Estimates from a network trained on simulations for possibly hypothetical materials

At the ML-r2SCAN+rVV10 level, Ni3Ge(110)/W5Si3(110) (remark: this method failed a lab check) shows a work of separation of 5.3 J/m².

According to ML-r2SCAN+rVV10, Au(110)/CdCN2(01-12) (remark: this method failed a lab check) has a work of separation of 0.9 J/m².

At the ML-r2SCAN+rVV10 level, Fm-3m LiF(100) on R-3m AgInO2(01-12) (remark: this method failed a lab check) shows a work of separation of 0.5 J/m².

At the ML-r2SCAN+rVV10 level, F-43m YNiSb(110) on Fd-3m Ag2MoO4(110) (remark: this method failed a lab check) shows a work of separation of 2.2 J/m².

According to ML-r2SCAN+rVV10, YAg(100)/InN(11-20) (remark: this method failed a lab check) has a work of separation of 3.2 J/m².

According to ML-r2SCAN+rVV10, Fm-3m Cu(111) on Amm2 BaTiO3(010) (remark: this method failed a lab check) has a work of separation of 0.9 J/m².

At the ML-r2SCAN+rVV10 level, HfN(100)/MoB(001), fit 2 (remark: this method failed a lab check) shows a work of separation of 3.6 J/m².

At the ML-r2SCAN+rVV10 level, BeTe(110)/ZrSiO4(100) (remark: this method failed a lab check) shows a work of separation of 1.0 J/m².

According to ML-r2SCAN+rVV10, AuI(001)/AgAlS2(101) (remark: this method failed a lab check) has a work of separation of 0.2 J/m².

According to ML-r2SCAN+rVV10, InN(10-10)/monoclinic ZrO2(110) (remark: this method failed a lab check) has a work of separation of 1.6 J/m².

At the ML-r2SCAN+rVV10 level, P-3m1 ThCu2P2(0001) on F-43m AlP(111)A (remark: this method failed a lab check) shows a work of separation of 1.4 J/m².

According to ML-r2SCAN+rVV10, Im-3m Cr(110) on Cmcm CrB(111) (remark: this method failed a lab check) has a work of separation of 5.6 J/m².

At the ML-r2SCAN+rVV10 level, I4/mmm Y2BiO2(101) on Pmn21 Cu2MgSiSe4(110) (remark: this method failed a lab check) shows a work of separation of 0.8 J/m².

At the ML-r2SCAN+rVV10 level, P63/mmc Ti(10-10) on C2/c Ba2ZnO3(010) (remark: this method failed a lab check) shows a work of separation of 1.5 J/m².

According to ML-r2SCAN+rVV10, PrB6(111)/HfC(100) (remark: this method failed a lab check) has a work of separation of 1.7 J/m².

At the ML-r2SCAN+rVV10 level, PbTi3O7(100)/BAs(111)B (remark: this method failed a lab check) shows a work of separation of 1.1 J/m².

At the ML-r2SCAN+rVV10 level, HfSi2(010)/CsS(011) (remark: this method failed a lab check) shows a work of separation of 0.9 J/m².

At the ML-r2SCAN+rVV10 level, YRh2(111)/KSmS2(0001) (remark: this method failed a lab check) shows a work of separation of 0.9 J/m².

At the ML-r2SCAN+rVV10 level, Pm-3m KTaO3(110) on P-4m2 CdZnTe2(100) [zincblende (110)] (remark: this method failed a lab check) shows a work of separation of 0.5 J/m².

According to ML-r2SCAN+rVV10, Pm-3m Ni3Ge(110) on Pbcn W2C(010) (remark: this method failed a lab check) has a work of separation of 5.2 J/m².

At the ML-r2SCAN+rVV10 level, Ta(100)/SrTiO3(100) (remark: this method failed a lab check) shows a work of separation of 2.9 J/m².

At the ML-r2SCAN+rVV10 level, P21/c MoO2(100) on I41/a AgTcO4(001), fit 2 (remark: this method failed a lab check) shows a work of separation of 1.5 J/m².

According to ML-r2SCAN+rVV10, Sr3Ti2O7(001)/cubic GeTe(100) (remark: this method failed a lab check) has a work of separation of 0.6 J/m².

At the ML-r2SCAN+rVV10 level, R-3c Ni3C(10-14) on R-3m CdCN2(01-12) (remark: this method failed a lab check) shows a work of separation of 1.7 J/m².